Q: What does ML-r2SCAN+U+rVV10 give for trigonal Cr3Cu4Fe5I26 (P3_112, no. 151) (for T = 300 K)?
A: The isotopically pure lattice thermal conductivity is 0.54 W/(m K).

Q: What does ML-r2SCAN+rVV10 give for LaEuMg4 (I4/m)?
A: The bulk modulus is 32.8 GPa.

Task: estimate the ML-HSE06 result for a native S interstitial in tetragonal Bi3HgLiS7Zn (I4/mmm, no. 139) (remark: further charges may be stable).
Answer: transition level above valence band (+1/0) 0.58 eV

Task: estimate the ML-HSE06 result for amorphous Ga32Ge14Te48S6 (remark: a learned potential made the glass).
Answer: predicted gap without tail states 1.71 eV